ML-HSE predicts that tetragonal Ti7ThSr8O24 [I4mm] has an ε_inf of 4.77.
ML-HSE06 with spin–orbit coupling gives the In0.875Al0.125P0.25Sb0.75/MgTe0.75Se0.25 heterojunction grown on CdTe(001) (remark: this method failed a lab check) a valence band discontinuity ΔE_v (positive if higher in In0.875Al0.125P0.25Sb0.75) of 1.32 eV.